Rough figures, taken from calculations and perturbed at random.

The energy of segregation to the interface from within InP obtained with approximate hybrid DFT (HSE06) for Be in place of Al or In at the interface of In0.5Al0.5As on InP(001) (1.43×10¹⁴ per cm²) is about -0.2 eV.
System: In in place of Ge or Si at the interface of Ge on Si(111) (1.95×10¹⁴ per cm²); functional: approximate hybrid DFT (HSE06); segregation energy relative to bulk silicon: -0.5 eV.
Here the energy of segregation to the interface from within AlAs for Cl as an interstitial at the interface of AlAs on GaAs(001) (1.56×10¹⁴ per cm²) is given by approximate DFT (r2SCAN) as about 0.04 eV.
This section concerns As in place of Ge or Si at the interface of Si0.5Ge0.5 on Si(001) (0.84×10¹⁴ per cm²) (remark: the alloy is an ordered stand-in), whose energy of segregation to the interface from within Si$_{0.5}$Ge$_{0.5}$ in approximate DFT (r2SCAN) is about -0.1 eV.
The predicted segregation energy relative to bulk silicon for In in place of Ge or Si at the interface of Si on Si0.75Ge0.25(001) (1.66×10¹⁴ per cm²) (remark: the alloy is an ordered stand-in), using approximate DFT (r2SCAN), is about -0.12 eV.
What does approximate hybrid DFT (HSE06) give for the energy of segregation to the interface from within AlAs of Cd substituting for Al or Ga at the AlAs/GaAs(001) interface (incorporated dose: 1.56x10^14 at/cm2)? about -0.1 eV.
If approximate hybrid DFT (HSE06) is used for Sn substituting for Ge or Si at the Si$_{0.75}$Ge$_{0.25}$/Si(110) heterointerface (incorporated dose: 1.19x10^14 at/cm2) (remark: the alloy is an ordered stand-in), the resulting segregation energy relative to bulk silicon is about -0.09 eV.
For the segregation energy relative to bulk germanium of the GaAs/Ge(110) interface containing O interstitials (incorporated dose: 1.46x10^14 at/cm2), approximate DFT (r2SCAN) yields -0.19 eV.
With approximate DFT (r2SCAN), the energy of segregation to the interface from within InP for Se substituting for As or P at the In$_{0.5}$Al$_{0.5}$As/InP(001) interface (incorporated dose: 0.72x10^14 at/cm2) is -0.03 eV.
